Machine-learning estimates, not calculations

We ran ML-estimated DFT-HSE06 on a tungsten–carbon defect pair (W_Hf–C_Hf) in m-hafnia (remark: shallow levels aren't counted) and found that its transition level ε(3−/4−) measured down from the CBM is 0.73 eV. When an yttrium–lithium defect pair (Y_Al–Li_Al) in alpha-aluminum oxide is calculated with ML-DFT-HSE06, the binding energy E_b (isolated defects minus complex) for neutral pair from neutral constituents is 0.74 eV.